Values estimated by a neural network for materials that may not exist (not simulated directly).

With ML-r2SCAN, we obtain for the (151) surface of Eu5In2 [Cccm] a vacuum work function of 2.85 eV.

With ML-r2SCAN+rVV10 with HSE06 band edges, we obtain for the PtTe/ML GeSe junction (remark: this method failed a lab check) an electron barrier height of 1.42 eV.

Calculations on Hf₂Ni/c-BN(110) with ML-r2SCAN with HSE06 band edges (remark: this method failed a lab check) yield an electron barrier height of 3.25 eV.

With ML-r2SCAN+rVV10, we obtain for SrP₃ [C2/m, no. 12] an effective mass of holes of 0.65 m_0.

Calculations on TiC [Pnma, no. 62] with ML-r2SCAN yield an average linear thermal expansivity at T = 300 K of 6.0 ppm/°C.

Calculations on amorphous Hf48Nb30Si22 oxide with ML-r2SCAN (remark: a learned potential made the glass) yield a DC dielectric constant of 14.6.

With ML-r2SCAN, we obtain for Ta5Zn [P21/m] a formation energy of 0.02 eV per atom.

With ML-r2SCAN+rVV10, we obtain for amorphous Hf₁₇.₆Si₁₁.₁Ta₃.₉O₆₇.₃ (remark: a learned potential made the glass) an E-modulus of 102 GPa.

With ML-r2SCAN, quasi-harmonic to first order, we obtain for CaPd2In [Fm-3m] an average linear CTE at 300 K (r2SCAN) of 22.9 ppm/°C.

With ML-HSE06, we obtain for a cesium vacancy defect in CsAsH₂Cl₈ [P1̄, no. 2] (remark: further charges may be stable) a (0/-1) charge transition level above the VBM of 0.94 eV.

Calculations on the Ge₀.₄₃₇₅Si₀.₅₆₂₅/Co interface, coherently strained to (110)-oriented Si₀.₂₅Ge₀.₇₅ with ML-HSE06+SOC (remark: this method failed a lab check) yield a valence band lineup (Si₀.₅₆₂₅Ge₀.₄₃₇₅ measured from Co) of 0.52 eV.

Calculations on amorphous Al58Zr27Nb15 oxide with ML-r2SCAN+rVV10 (remark: a learned potential made the glass) yield a formation energy relative to the pure elements of -3.27 eV per atom.